Machine-learning estimates, not calculations

{"formula": "Cmcm BaPd(111) on I4/mcm Ba3SiO5(112)", "xc": "estimated r²SCAN+rVV10", "remark": "this method failed a lab check: work of separation", "work of separation [J m⁻²]": 1.01}
{"formula": "aluminum phosphate (101̄2)/cerium(001) interface", "xc": "estimated r²SCAN+rVV10", "remark": "this method failed a lab check: a work of adhesion's change between two substrates", "work of separation [J m⁻²]": 1.61}
{"formula": "CsCl-type thorium monotelluride (111) grown on cubic calcium(110)", "xc": "estimated r²SCAN+rVV10", "work of separation [J m⁻²]": 1.24}
{"formula": "rhombohedral AgScO₂(011̄2) grown on orthorhombic antiperovskite Sr₃SiO(010)", "xc": "estimated r²SCAN+rVV10", "work of separation [J m⁻²]": 1.18}